Machine-learning estimates for real and hypothetical materials.

[ML-PBEsol] Nb2HfO7 (Pnma): static permittivity = 28.1
[ML-HSE06+SOC] interface of CdxZn1−xO (x = 0.25) with GaN on a (0001) GaN substrate (remark: this method failed a lab check): electron barrier from the first layer into the second = 0.90 eV
[ML-r²SCAN] orthorhombic TiCdO3 (Pnma), neutral vacant Ti site, Ti-rich: defect formation energy = 14.10 eV
[ML-r²SCAN] PuZrLaN3 (P21/m): plasma frequency = 1.23 eV
[ML-r²SCAN] amorphous Si0.55La0.27Al0.18O1.78 (remark: a learned potential made the glass): predicted gap with tail states = 4.45 eV
[ML-r²SCAN+rVV10] WNa4Se4S (Pnma): mean electron mass = 1.60 electron masses
[ML-r²SCAN] SnInY (I222): bulk modulus = 61 GPa
[ML-r²SCAN with HSE06's shift] amorphous Sn12Si72Ge16 (remark: a learned potential made the glass; this method failed a lab check): predicted Tauc gap = 0.91 eV
[an ML model of a learned potential] amorphous Si52Sr40Mg8 oxide: density = 3.37 g/cm³
[ML-HSE06] LiBaH2F (Pnma): predicted band gap = 3.96 eV
[ML-r²SCAN+rVV10] Hg2Cu5Pm8SeS8 (P63/mmc): bulk modulus = 84 GPa
[ML-r²SCAN with hybrid band edges] Ge2Sc2O7/GaN insulator-semiconductor interface (remark: a learned potential made the glass; this method failed a lab check): electron barrier = 1.57 eV